Machine-learning estimates, not calculations

Within estimated r2SCAN+rVV10, fluorite-type NiSi$_2$(111) deposited on hexagonal Sc$_5$Si$_3$(0001) is found to have an ideal work of separation of 2.7 J/m².
Within estimated r2SCAN+rVV10, cubic Si(110) deposited on trigonal Er$_2$O$_2$Se(01-11) is found to have an ideal work of separation of 1.3 J/m².
Within estimated r2SCAN+rVV10, α-Ga(111) deposited on antiperovskite K$_3$AuO(110) (remark: this method failed a lab check: work of separation) is found to have an ideal work of separation of 1 J/m².
R-3m RbNdO2(10-14) on Cc Cu2SnS3(010) was studied in estimated r2SCAN+rVV10, where its ideal work of separation equals 1 J/m².
tetragonal CuGaSe$_2$(110) deposited on monoclinic Ga$_2$Se$_3$(010) was studied in estimated r2SCAN+rVV10, where its ideal work of separation equals 1.1 J/m².
Within estimated r2SCAN+rVV10, PbFCl-type BaHCl(001) deposited on cubic InAs(110) is found to have an ideal work of separation of 0.3 J/m².
Within estimated r2SCAN+rVV10, Fm-3m ZrB12(100) on Fm-3m HfB12(100) is found to have an ideal work of separation of 5.7 J/m².
Within estimated r2SCAN+rVV10, Fm-3m RbI(100) on P21/c HfO2(10-1) is found to have an ideal work of separation of 0.5 J/m².
Pm-3m SrZrO3(100) on P42/ncm AuBr(001) was studied in estimated r2SCAN+rVV10, where its ideal work of separation equals 0.4 J/m².
C15 ZrW$_2$(100) deposited on antiperovskite Sr$_3$BiN(110) was studied in estimated r2SCAN+rVV10 (remark: this method failed a lab check: work of separation), where its ideal work of separation equals 1.7 J/m².
Within estimated r2SCAN+rVV10, monoclinic Nb$_2$Se(100) deposited on cubic Mo$_3$Si(111) is found to have an ideal work of separation of 2.9 J/m².
Within estimated r2SCAN+rVV10, hexagonal Pt$_2$B(0001) deposited on orthorhombic IrSi(101) is found to have an ideal work of separation of 3.2 J/m².
Within estimated r2SCAN+rVV10, hexagonal Mg(0001) deposited on trigonal SrMg$_2$Bi$_2$(0001) (remark: this method failed a lab check: work of separation) is found to have an ideal work of separation of 0.7 J/m².
Within estimated r2SCAN+rVV10, Cu$_3$Au(111)/V-ended V$_3$Si(111) (A15 type) (remark: this method has passed no lab check, and failed one on pairs that react) is found to have an ideal work of separation of 3.5 J/m².
Within estimated r2SCAN+rVV10, Fm-3m Cu(110) on P-3m1 CaMg2N2(10-11) (remark: this method failed a lab check: work of separation) is found to have an ideal work of separation of 1.8 J/m².
M'-GdTaO$_4$(010) deposited on α-GaGeTe(0001) was studied in estimated r2SCAN+rVV10, where its ideal work of separation equals 0.3 J/m².
Within estimated r2SCAN+rVV10, orthorhombic Zr$_3$AlN(001) deposited on fcc Rh(100) is found to have an ideal work of separation of 5.1 J/m².
P-6m2 WC(10-10) on P4/mmm MnIr(110) was studied in estimated r2SCAN+rVV10, where its ideal work of separation equals 4.5 J/m².
Within estimated r2SCAN+rVV10, Cu$_3$Au(111)/SiO$_2$(101) (α-cristobalite structure) (remark: this method failed a lab check: a work of adhesion's change between two substrates) is found to have an ideal work of separation of 0.3 J/m².
Within estimated r2SCAN+rVV10, orthorhombic Ca$_2$Ge(011) deposited on chalcopyrite CuAlTe$_2$(110) is found to have an ideal work of separation of 1.2 J/m².
Within estimated r2SCAN+rVV10, η′-Cu$_6$Sn$_5$(100) deposited on tetragonal TiAl(101) is found to have an ideal work of separation of 2.5 J/m².
Fm-3m Ir(110) on Pm-3m Sr3SnO(100) was studied in estimated r2SCAN+rVV10, where its ideal work of separation equals 3 J/m².
rhombohedral Ti$_5$Al$_2$C$_3$(0001) deposited on orthorhombic BaCO$_3$(100) was studied in estimated r2SCAN+rVV10 (remark: this method failed a lab check: work of separation), where its ideal work of separation equals 1.5 J/m².
Within estimated r2SCAN+rVV10, C15 NdMg$_2$(110) deposited on cubic LaMg$_2$(100) is found to have an ideal work of separation of 1.8 J/m².
Within estimated r2SCAN+rVV10, orthorhombic YSi(010) deposited on hexagonal Mg(10-10) is found to have an ideal work of separation of 1.4 J/m².
monoclinic Pt$_5$Se$_4$(001) deposited on monoclinic Pb$_2$O$_3$(100) was studied in estimated r2SCAN+rVV10 (remark: this method failed a lab check: work of separation), where its ideal work of separation equals 0.6 J/m².
fluorite ThO$_2$(111) deposited on trigonal SrMg$_2$As$_2$(10-11) was studied in estimated r2SCAN+rVV10, where its ideal work of separation equals 0.7 J/m².
hexagonal Mo$_2$GaC(0001) deposited on bcc Cs(111) was studied in estimated r2SCAN+rVV10, where its ideal work of separation equals 0.8 J/m².
tetragonal Hf$_3$Te$_2$(001) deposited on tetragonal BaO$_2$(110) was studied in estimated r2SCAN+rVV10 (remark: this method failed a lab check: work of separation), where its ideal work of separation equals 0.3 J/m².
orthorhombic TiSi(210) deposited on tetragonal MoO$_2$(001) was studied in estimated r2SCAN+rVV10, where its ideal work of separation equals 2.6 J/m².
P4/mmm NbIr(101) on I4/mcm Mo5Si3(110) was studied in estimated r2SCAN+rVV10, where its ideal work of separation equals 4.5 J/m².
orthorhombic ScSi(111) deposited on zinc-blende AlSb(110) was studied in estimated r2SCAN+rVV10 (remark: this method failed a lab check: work of separation), where its ideal work of separation equals 1.2 J/m².